# Approximate values from a learned model for real and hypothetical materials (not calculations)

an ML model of a dielectric-dependent hybrid+SOC run on β-AlGa₀.₇₅In₀.₂₅O₃/β-Al₀.₂₅In₀.₂₅Ga₁.₅O₃ heterostructure on β-AlGaO₃(2̄01) (remark: this method failed a lab check) finished: electron barrier from the first layer into the second = -0.5 eV
ML-DFT-r2SCAN run on Sc₄Mg₁₁Si (space group P2₁/m, No. 11) finished: shear modulus = 24 GPa
an ML model of a dielectric-dependent hybrid+SOC run on PbZrO₃/KSb₀.₂₅Ta₀.₇₅O₃ heterostructure on PrScO₃(001) (remark: this method failed a lab check) finished: electron barrier from the first layer into the second = -0.5 eV
ML-r2SCAN+U run on K2BaCoO4 (space group I-42m) finished: bulk modulus = 53 GPa
ML-r2SCAN+rVV10 run on a-Ge-Sb-S (28 at.% Sb and 17 at.% S, balance Ge) (remark: a learned potential made the glass) finished: density = 5.1 g/cm³
an ML model of a dielectric-dependent hybrid+SOC run on LaInO3/LaLuO3 on NdScO3(001) (remark: this method failed a lab check) finished: electron barrier from the first layer into the second = 1.9 eV
ML-DFT-HSE06 run on MgSi₆Pd₄Pt (space group F4̄3m, No. 216) finished: predicted band gap = 0.0 eV
ML-DFT-r2SCAN run on Ti₆Zn₃NiPtRh₃(110) surface (space group F4̄3m, No. 216) finished: surface energy = 1.9 J/m2
an ML model of a learned potential run on amorphous Si82Mg18 oxide finished: density = 2.3 g/cm³
ML-DFT-r2SCAN run on C₈H₂₄Br₂N₄ (space group P2₁/c, No. 14) finished: formation energy = -0.3 eV/atom
ML-DFT-r2SCAN run on F in Ni at 550 K finished: free energy of segregation to grain boundaries = -1.5 eV
ML-r2SCAN with HSE06 band edges run on PdSn₃/β-Ga₂O₃(010) (remark: this method failed a lab check) finished: electron barrier = 0.9 eV
ML-DFT-r2SCAN run on CoCu4Bi4Ir (space group Fdd2), (110) surface finished: adsorption energy of CO by r2SCAN = -1.8 eV
ML-r2SCAN+rVV10 run on C₈H₁₀Br₃Cu₂NO₂ (space group P1̄, No. 2) finished: hole mass = 9 m_e
ML-DFT-r2SCAN run on V₆MnRu (space group Amm2, No. 38) finished: formation energy = -0.2 eV/atom
ML-DFT-r2SCAN run on amorphous titanium aluminum lanthanum oxide (Al/(Ti+Al+La) = 0.19, La/(Ti+Al+La) = 0.12) (remark: a learned potential made the glass) finished: static dielectric constant = 25
ML-r2SCAN+rVV10 run on Y₄SnTe₆Au₄ (space group R3c, No. 161) finished: hole mass = 0.5 m_e
ML-DFT-r2SCAN run on TlFe8Ga7Te8O48 (space group C2), (11-1) surface finished: surface energy = 1.0 J/m2
ML-HSE06+SOC run on In₀.₉₃₇₅Ga₀.₀₆₂₅P₀.₄₃₇₅Sb₀.₅₆₂₅/InSb₀.₁₂₅P₀.₈₇₅ heterostructure on InAs₀.₅Sb₀.₅(001) (remark: this method failed a lab check) finished: hole barrier from the first layer into the second = 0.2 eV
ML-DFT-r2SCAN run on MnCu₆Zn₅ (space group F4̄3m, No. 216) finished: plasma frequency = 7.0 eV
ML-r2SCAN and HSE06 run on Y₂FeCrO₆ (space group P1̄, No. 2) finished: static dielectric constant = 20
ML-r2SCAN+rVV10 run on a-SiC₁.₄₃₂N₀.₂₇ (density 2.835 g/cm³) (remark: a learned potential made the glass) finished: formation energy = 0.2 eV/atom
ML-r2SCAN+rVV10 run on amorphous Zr37Hf35Al15Nb13 oxide (remark: a learned potential made the glass) finished: formation energy = -3.5 eV/atom
ML-DFT-r2SCAN run on CNH2 (space group I-4) finished: electronic permittivity = 2.7
ML-RPBE run on NCo₂Sn₅(100) surface (space group Amm2, No. 38) finished: adsorption energy of H by RPBE = 0.0 eV
ML-DFT-r2SCAN run on stack with a mixed oxide of radium (50%) and scandium (50%) between amorphous SiO₂ and amorphous HfO₂ at a coverage of 10.9×10¹⁴ cations/cm² (remark: a learned potential made the glass; this method failed a lab check; the HfO2 is largely crystalline) finished: threshold shift = -0.70 V
ML-DFT-HSE06 run on Cs2PbSn2Se6 (space group C2/m) finished: predicted band gap = 1.6 eV
ML-r2SCAN+rVV10 run on orthorhombic perovskite GdCoO₃ finished: mean electron effective mass = 1.5 m_e
ML-DFT-r2SCAN run on amorphous HfO₂ covered by CoIn (remark: a learned potential made the glass) finished: unrelaxed work of separation = 0.5 J/m²
ML-DFT-r2SCAN run on Ca2AuZnSn2 (space group P-6m2) finished: shear modulus = 30 GPa
ML-r2SCAN+rVV10 run on a-S-Te-Ge-Si (27 at.% Te, 20 at.% Ge and 6 at.% Si, balance S) (remark: a learned potential made the glass) finished: density = 3.6 g/cm³
ML-DFT-r2SCAN run on LaY7Sc4Fe4Ge12 (space group Cm) finished: phonon-limited resistivity at 300 K = 158 μΩ cm